Please note that all values here are machine-learned estimates of the indicated method's results, not actual calculations or measurements. Some random noise has been added.

We report the ML-predicted r2SCAN bulk-to-interface segregation energy for the Te-on-Si substitution at the buried interface of Hf5Si3-covered Si(111) (remark: an idealized interface) as about -1.74 eV.
Density functional theory with ML-predicted r2SCAN puts the dopant segregation energy for the Cl interstitial placed at the ScSn2-on-Si(110) interface (remark: an idealized interface) at -4.44 eV.
Next is one Zr atom in an interstitial position at the interface that SiGe(110) forms with ScIr2 (relaxed from COD 2310175) (remark: an idealized interface), where ML-predicted r2SCAN puts the segregation energy per atom (most stable interface position minus a position inside the semiconductor) at about -2.52 eV.
The value we adopt for the ML-predicted r2SCAN segregation energy (best interface site versus semiconductor bulk, negative values favour pile-up) of the Hf3Si2 (U3Si2 type)/Si(111) heterointerface hosting a single O interstitial (remark: an idealized interface) is -1.8 eV.
ML-predicted r2SCAN | substitutional B on the Si site at an interface site in the Yb3Ge5/Si(111) stack (remark: an idealized interface) | segregation energy (final minus initial energy as the dopant leaves the semiconductor interior for the best interface site) | -0.9 eV
Evaluating the segregation energy (negative when the best interface site is more stable than a site inside the semiconductor) for F at an interstitial site sitting between the Mo3Ge film and the Ge(001) surface (remark: an idealized interface) with ML-predicted r2SCAN gives about -1.19 eV.
For a system consisting of the Sb-on-Si substitution at the interface of Si(001) with an overlayer of CuAl (remark: an idealized interface), the ML-predicted r2SCAN bulk-to-interface segregation energy is -0.9 eV.
This section concerns the Hf5Si3 (Mn5Si3 type)/Si(111) interface with one Ru atom in an interstitial position (remark: an idealized interface), whose energy of segregation (dopant at the optimal interface site minus dopant in the semiconductor) in ML-predicted r2SCAN is -3.3 eV.
For P substituting for Si at the plane of contact between Hf2Ga3 (relaxed from COD 1522706) and Si(110) (remark: an idealized interface), ML-predicted r2SCAN gives the interface segregation energy (referenced to the dopant inside the semiconductor, negative if the best interface site attracts it) as -1.6 eV.
Q: What is the ML-predicted r2SCAN segregation energy per atom (most stable interface position minus a position inside the semiconductor) for the Cr_i defect at the Sr/Si(110) interface (remark: an idealized interface)? A: -1.64 eV.
